Machine-learning estimates, not calculations

{"compound": "tetragonal Ba2ZnN2 (001)/orthorhombic SiS2 (010) junction", "method": "ML-predicted r2SCAN+rVV10", "work of separation [J m-2]": 0.38}